Estimates, from a fitted model

Columns: ML-estimated elastic constant c44 [GPa]; ML-estimated bulk modulus [GPa]; ML-estimated linear thermal expansion coefficient [ppm/K]
As4FeS12 (P42/n, #86) 8.5, 17.1, 18.8
KI0.96Br0.04 3.73, 12.3, 41.1
O4STi 28.1, 34.5, 14.9
F6Se 2.46, 6.9, 35.3
ZnAgI3 8.5, 15.8, 20.4
PbMg0.2Nb0.8O3 57, 97, 7.5
SmV2 17.7, 78, 8.1
BGdTi3 52, 101, 8.4
AlCu6Se5 25.5, 71, 15.2
Pd0.99Cu0.01Au 71, 179, 13.0
Os0.81Pt0.19 202, 369, 5.3
MnO3 13.0, 26.4, 20.9
Cd2Eu3SSe4 20.3, 47.7, 11.9
F2HgRb 7.6, 35.0, 28.4
O4Pb2Ti 23.2, 37.3, 14.1
F2 1.66, 4.01, 44.1
Co23P6 87, 190, 11.9
B2GeMo5 163, 272, 7.6
AuMn3 (Fm-3m, #225) 79, 87, 16.9
Ca3ErPS16Sr9 29.6, 54, 14.2
BaCo1.8Fe0.2 8.6, 46.8, 15.6
Al3NdPt5 60, 169, 10.4
Mn2.43Fe0.1175Ni0.3525Ca0.12Al1.98Si3O12 98, 177, 6.1
SiTa3 100, 210, 6.3